The numbers that follow are not calculations or measurements: all are machine-learned estimates of what the specified method would give. Some random noise has been added.

Within the ML-predicted r2SCAN+rVV10 approximation, the work of separation (relaxed, with the impurity staying on whichever surface gives the lower energy) for Rh(111) in contact with β-gallia-type Ga2O3(010) across an interface containing 8.7 Al atoms per square nanometre (remark: this method failed a lab check: a work of adhesion's change between two substrates) takes the value about 3.1 J/m².
At the ML-predicted HSE06 level, the pair binding energy for P substituting for O with a single Ba atom replacing Cu as its nearest neighbour in cuprite Cu2O (remark: all defects neutral) is 0.6 eV.
For a system consisting of BN (F-43m) containing an interstitial Cr atom and Cu occupying one B site as nearest neighbours (remark: all defects neutral), the ML-predicted HSE06 defect-defect binding energy is about 3.9 eV.
This section concerns a pair of adjacent defects in θ-Al2O3 comprising a single Sr atom replacing Al and a single Bi atom replacing O, whose defect-pair binding energy (all species neutral, positive for attraction) in ML-predicted HSE06 is about 2.1 eV.
For the dopant segregation energy (positive if the dopant prefers the semiconductor interior to every interface site) of an extra Al atom between lattice sites in the interfacial region of Gd3Si5/Ge(110) (remark: an idealized interface), ML-predicted r2SCAN yields about -2.43 eV.
For a substitutional In atom at the interface of Si(001) with an overlayer of Be5Au (remark: an idealized interface), the interfacial segregation energy at the ML-predicted r2SCAN level of theory is -1.8 eV.
If ML-predicted HSE06 is used for a defect pair in HfO2 (Pca21) with F at a site normally held by O next to the C_i defect, the resulting binding energy (cost of moving the two defects far apart, all species neutral) is 2.42 eV.
If ML-predicted HSE06 is used for a substitutional O atom and the Al interstitial side by side in Si (Fd-3m), the resulting defect-pair binding energy (all species neutral, positive for attraction) is about 3.73 eV.
Note that the ML-predicted HSE06 pairwise binding energy for S at an interstitial site taken up by a single Ge vacancy in SiGe, ordered as zinc blende (the real alloy is random) (remark: all defects neutral) is 3.1 eV.
Density functional theory with ML-predicted r2SCAN puts the segregation energy for one Pt atom in an interstitial position at the interface of SiGe(110) with an overlayer of Ru (hcp) (remark: an idealized interface) at -1.68 eV.
Property: segregation energy (dopant energy at the best interface site minus that inside the semiconductor); system: a single Al atom replacing Si in the interfacial region of HfSn/Si(001) (remark: an idealized interface); ML-predicted r2SCAN value: -1.2 eV.
The predicted relaxed work of adhesion for a layer of Bi(0001) on a substrate of Fe2P-type Pd2Si(0001) with O at 2/3 monolayer coverage sandwiched between them (remark: this method has passed no lab check, and failed one on pairs that react), using ML-predicted r2SCAN+rVV10, is 1.1 J/m2.
ML-predicted HSE06 | a single C interstitial and a single Te atom replacing Se in adjacent positions in the bulk 2H-WSe2 lattice | neutral-pair binding energy (positive when the pair is more stable than its separate neutral parts) | 0.5 eV
ML-predicted HSE06 pair binding strength (energy by which the neutral pair lies below its separate neutral constituents) for a substitutional Hf atom next to Cr substituting for Si in silicon: about 2.1 eV.
Density functional theory with ML-predicted r2SCAN puts the dopant segregation energy for the GdSi2/Ge(001) interface with interstitial vanadium (remark: an idealized interface) at about -3.59 eV.
In the ML-predicted HSE06 description of the Ga_Zn substitutional defect as a nearest neighbour of the Pd interstitial in ZnSe (F-43m) (remark: all defects neutral), the defect-defect binding energy is about 1.2 eV.
